Surrogate-model predictions for known or invented materials (not simulated directly)

ML-HSE06 predicts that Mo on Mg's site in MgMo2O7 (space group P21) (remark: further charges may be stable) has an E(0/-1) - E_VBM of 4.69 eV.

ML-r2SCAN+rVV10 with HSE06 band edges predicts that lithium substituting for magnesium (LiMg) in ordered Mg0.25Hg0.75Te (space group P-43m) (remark: further charges may be stable) has an E(0/-1) - E_VBM of 0.02 eV.

ML-r2SCAN with HSE06 band edges predicts that aluminum substituting for tin (AlSn) in SnZr2Ca3N6 (space group C2/m) (remark: further charges may be stable) has an E(0/-1) - E_VBM of 0.12 eV.

ML-r2SCAN with HSE06 band edges predicts that a hydrogen interstitial defect (H_i) in Au2Cu4SrBa2S6 (space group Cmc21) (remark: further charges may be stable) has an E(0/-1) - E_VBM of 0.92 eV.

ML-r2SCAN with HSE06 band edges gives K on Ba's site in Ba2Si5N8 (space group Pmn21) (remark: further charges may be stable) an E(0/-1) - E_VBM of 0.88 eV.

ML-r2SCAN with HSE06 band edges gives Al on Cu's site in Cu3Ni16O19 (space group R3) (remark: further charges may be stable) an E(0/-1) - E_VBM of 2.42 eV.

ML-r2SCAN with HSE06 band edges predicts that chromium substituting for magnesium (Cr_Mg) in magnesium orthovanadate (Mg3V2O8) (space group R-3m) (remark: further charges may be stable) has an E(0/-1) - E_VBM of 4.55 eV.

ML-r2SCAN+rVV10 with HSE06 band edges gives potassium substituting for barium (KBa) in AuLaBaSeS2 (space group Cmcm) (remark: further charges may be stable) an E(0/-1) - E_VBM of 0.08 eV.

ML-HSE06 predicts that N on Sb's site in DyPtSb (space group F-43m) (remark: further charges may be stable; 4f levels left out) has an E(0/-1) - E_VBM of 0.21 eV.

ML-DD-RSH-CAM gives titanium substituting for indium (TiIn) in indium(III) nitride (InN) (space group Fm-3m) (remark: further charges may be stable) an E(0/-1) - E_VBM of 1.43 eV.

ML-DD-RSH-CAM predicts that a beryllium-site vacancy (VBe) in Be2PN3 (space group Cc) (remark: further charges may be stable) has an E(0/-1) - E_VBM of 1.63 eV.

ML-r2SCAN with HSE06 band edges gives a nitrogen-site vacancy (VN) in scandium mononitride (ScN) (space group P63mc) (remark: further charges may be stable) an E(0/-1) - E_VBM of 3.05 eV.

ML-DD-RSH-CAM gives a neptunium-site vacancy (VNp) in NpYRb2Te4 (space group P2/m) (remark: further charges may be stable) an E(0/-1) - E_VBM of 0.53 eV.

ML-HSE06 gives a lanthanum-site vacancy (VLa) in La5O10N (space group P2/m) (remark: further charges may be stable) an E(0/-1) - E_VBM of 1.51 eV.

ML-HSE06 predicts that Cr on Mg's site in BiMgIO6 (space group P312) (remark: further charges may be stable) has an E(0/-1) - E_VBM of 3.02 eV.

ML-r2SCAN with HSE06 band edges predicts that germanium substituting for phosphorus (GeP) in ordered ZnSn0.5Si0.5P2 (space group I-4) (remark: further charges may be stable) has an E(0/-1) - E_VBM of 0.64 eV.

ML-r2SCAN+rVV10 with HSE06 band edges gives Sb on Sn's site in Ag2SnTeS2 (space group Imm2) (remark: further charges may be stable) an E(0/-1) - E_VBM of 0.74 eV.

ML-r2SCAN with HSE06 band edges predicts that Si vacancy in Bi2Si3O9 (space group P63/m) (remark: further charges may be stable) has an E(0/-1) - E_VBM of 1.80 eV.

ML-r2SCAN+rVV10 with HSE06 band edges gives O on As's site in ScAsS3 (space group Pnma) (remark: further charges may be stable) an E(0/-1) - E_VBM of 0.63 eV.

ML-r2SCAN with HSE06 band edges predicts that Ga on Sn's site in Sn2TaO6 (space group P2/c) (remark: further charges may be stable) has an E(0/-1) - E_VBM of 0.69 eV.

ML-r2SCAN+rVV10 with HSE06 band edges predicts that As vacancy in As2O5 (space group P21/m) (remark: further charges may be stable) has an E(0/-1) - E_VBM of 2.23 eV.

ML-r2SCAN+rVV10 with HSE06 band edges predicts that a francium-site vacancy (VFr) in AuFrSe (space group Cmcm) (remark: further charges may be stable) has an E(0/-1) - E_VBM of 0.30 eV.

ML-HSE06 gives carbon substituting for phosphorus (CP) in RhSbP (space group P21/c) (remark: further charges may be stable) an E(0/-1) - E_VBM of 0.00 eV.

ML-HSE06 gives lithium substituting for strontium (LiSr) in SrBa2TeO6 (space group R-3) (remark: further charges may be stable) an E(0/-1) - E_VBM of 0.67 eV.